Machine-learning estimates, not calculations

{"compound": "alpha-Al2O3", "system": "Be at the Al position next to Br at the O position (BeAl–BrO)", "method": "estimated HSE06", "remark": "shallow levels aren't counted", "(0/2-) level relative to the valence band maximum [eV]": 7.89}
{"compound": "wurtzite BeO", "space_group": "P63mc", "system": "As on O's site next to interstitial Ni", "method": "estimated HSE06", "remark": "shallow levels aren't counted", "(3+/2+) level relative to the valence band maximum [eV]": 0.95}
{"compound": "CuAu-I ordered GaInAs2", "space_group": "P-4m2", "system": "Cl at the As position next to Lu at the In position (ClAs–LuIn), ordered arrangement of the alloy atoms", "method": "estimated HSE06", "remark": "shallow levels aren't counted", "(2+/0) level relative to the valence band maximum [eV]": 0.51}
{"compound": "m-HfO2", "system": "Sc at the Hf position next to Cr at an interstitial site (Sc_Hf–Cr_i)", "method": "ML-HSE06", "remark": "shallow levels aren't counted", "(2+/1+) level relative to the valence band maximum [eV]": 2.43}
{"compound": "wurtzite AlN", "space_group": "P63mc", "system": "Mn on Al's site next to O on N's site", "method": "ML-estimated HSE06", "remark": "shallow levels aren't counted", "(0/1-) level relative to the valence band maximum [eV]": 5.43}
{"compound": "monoclinic ZrO2", "system": "B at the Zr position next to Hf at the Zr position (BZr–HfZr)", "method": "estimated HSE06", "remark": "shallow levels aren't counted", "(0/1-) level relative to the valence band maximum [eV]": 1}
{"compound": "wurtzite GaN", "space_group": "P63mc", "system": "Hf on Ga's site next to a vacancy of N", "method": "surrogate HSE06", "remark": "shallow levels aren't counted", "(1+/0) level relative to the valence band maximum [eV]": 2.41}
{"compound": "alpha-quartz SiO2", "system": "P at the Si position next to N at an interstitial site (P_Si–N_i)", "method": "ML-estimated HSE06", "remark": "shallow levels aren't counted", "(0/2-) level relative to the valence band maximum [eV]": 6.94}
{"compound": "β-Ga2O3", "space_group": "C2/m", "system": "Ta at the Ga position next to C at an interstitial site (Ta_Ga–C_i)", "method": "ML-estimated HSE06", "remark": "shallow levels aren't counted", "(3+/2+) level relative to the valence band maximum [eV]": 2.25}
{"compound": "4H-SiC", "space_group": "P63mc", "system": "Ba at the Si position next to F at the C position (BaSi–FC)", "method": "ML-estimated HSE06", "remark": "shallow levels aren't counted", "(3+/2+) level relative to the valence band maximum [eV]": 0.15}
{"compound": "hafnon (HfSiO4)", "system": "C at the O position next to Re at the Si position (CO–ReSi)", "method": "ML-estimated HSE06", "remark": "shallow levels aren't counted", "(3+/2+) level relative to the valence band maximum [eV]": 1.98}
{"compound": "cubic Y2O3", "system": "Ag at the Y position next to K at an interstitial site (Ag_Y–K_i)", "method": "ML-HSE06", "remark": "shallow levels aren't counted", "(2+/1+) level relative to the valence band maximum [eV]": 0.24}